| formula | symmetry | system | theory | remark | result |
|---|---|---|---|---|---|
| Hg1 P2 | I4122, #98 | - | ML-r²SCAN shifted to the HSE06 gap | - | Δn at 589 nm 0.54 |
| Nb2 O8 Sr3 | Cmce, #64 | - | ML-r2SCAN | - | valence band DOS mass 8.9 mₑ |
| Br1 La1 Te1 | P1, #1 | - | ML-r²SCAN+rVV10 | - | mean atomic volume 33.4 Å³ per atom |
| Cd2As2O7 | C2/c | interstitial H, in the growth that favours it most | ML-r²SCAN with HSE06 band edges | further charges may be stable | ΔE_f(q = +1) with the Fermi energy at the VBM -2.06 eV |
| F3 Re4 S1 W1 | Cmc21, #36 | - | ML-r2SCAN | - | atomisation energy per atom 6.09 eV per atom |
| Ag1 Hf12 In3 | P4/mmm, #123 | - | ML-r2SCAN | - | maximum plasma frequency 2.97 eV |
| Cr1 Li1 O4 Pt1 | Imma, #74 | - | ML-r2SCAN | - | min(E_non-FM) − E_FM -10 meV per magnetic atom |
| Cd4Te3S | Pmm2 | - | ML-r²SCAN+rVV10 and r²SCAN | - | band center of the strongest IR absorption 223 cm-1 |
| In0.25Al0.75P/Al0.0625Ga0.9375As0.8125Sb0.1875 on GaAs(001) | - | - | ML-HSE06 with spin–orbit coupling | - | estimated energy gap of the first layer 2.06 eV |
| Ba1 Zn12 | I4/mmm, #139 | - | ML-r2SCAN | - | absorption cross section per particle volume (C_abs/V) for a small sphere immersed in water, 400 to 700 nm 7.94 μm²/μm³ |
| Bi1 Co1 O5 Ti1 | P21/c, #14 | temp. 300 K | ML-r²SCAN+U | - | median free path of the heat carriers 45 nm |
| trigonal MgAl2C2(0001) covered by monoclinic HfSe3(001) | - | - | ML-r²SCAN+rVV10 | - | shortest nearest-neighbor distance across the interface 2.75 Å |
| La2MgPd5 | I4mm | - | ML-r2SCAN | - | Fermi-level DOS including spin-orbit effects 0.338 per eV per atom |
| Ca2 I1 In11 O18 | Cmcm, #63 | - | ML-r²SCAN shifted to the HSE06 gap with spin–orbit coupling | - | double refraction at long wavelengths 0.0255 |
| Mo1 S4 Ta1 | C2/m, #12 | - | ML-r2SCAN | - | lowest of the three principal unscreened plasma energies 0.71 eV |
| Bi2 N4 Te1 Th2 | P21, #4 | - | ML-r2SCAN | - | highest polar longitudinal optical phonon frequency 698 cm-1 |